# Output of a DFT surrogate for possibly hypothetical materials (not simulated directly)

formula & symmetry & case & method & remark & result \\
\hline
Sc$_{4}$IrAl$_{12}$ (111) & Im$\bar{3}$m & - & ML-r2SCAN & - & γ$_{surf}$ 1.40 J/m^2 \\
Ba3(BO3)As & P63/mmc & V on As's site & ML-r2SCAN with HSE06 band edges & further charges may be stable & trap level E$_{t}$ − E$_{v}$ (0/-) 1.75 eV \\
W$_{3}$Ni (0001) & P6$_{3}$/mmc & - & an ML model of the study of adsorption in HSE06+D4 (starting from r2SCAN+rVV10's structures) & - & HSE06-D4 adsorption energy of CO -2.37 eV \\
Ru$_{3}$Zn$_{7}$ & Im$\bar{3}$m & one ruthenium and one zinc atom with their lattice sites swapped, charge: 0 & ML-r2SCAN & - & site-exchange energy for two neighboring atoms 0.39 eV \\
Na(110) on VB(111) (CrB structure) & - & - & ML-r2SCAN+rVV10 & this method failed a lab check & W$_{sep}$ 1.40 J/m^2 \\
TlAl(SO$_{4}$)$_{2}$ & P$\bar{1}$ & - & ML-HSE06 & - & estimated VBM–CBM gap 6.57 eV \\
MgNi$_{2}$O$_{5}$ & Cmcm & point defect $\mathrm{V_{O}}$ & an ML model of the study of a defect (r2SCAN, against HSE06's band edges, with one trapped carrier's self-interaction removed) & further charges may be stable & E$_{f}$(defect) at E$_{F}$ = (E$_{V}$ + E$_{C}$)/2 for the most favorable chemical potentials 0.92 eV \\
Si$_{3}$SnO$_{8}$ (111) & Cmmm & - & ML-r2SCAN & - & IP 7.61 eV \\